Estimates, from a fitted model

Working with KRb10ThRh3F24? Remember its ML-estimated volume per atom V₀ is 18.90 Å³ per atom. hexagonal UZr2 [P6/mmm, no. 191]? ML-estimated formation enthalpy is -0.01 eV/atom. Hi all, just a reminder that the ML-estimated volume per atom of U5Si2Au2 is 21 Å³ per atom.